Output of a DFT surrogate for materials that may not exist (not simulated directly)

Q: What does ML-r2SCAN+rVV10 give for CsKLi2S2 (P4mm)?
A: The conduction-band effective mass is 0.40 m_e.

Task: estimate the ML-r2SCAN+rVV10 result for C4H12Cl4P2Ta (Cmce).
Answer: conduction-band effective mass 12.8 m_e

Task: estimate the ML-r2SCAN+rVV10 result for LiScCl4 (P2/m).
Answer: conduction-band effective mass 1.94 m_e

Q: What does ML-r²SCAN give for ScAlSe3 (R3m)?
A: The conduction-band effective mass is 0.89 m_e.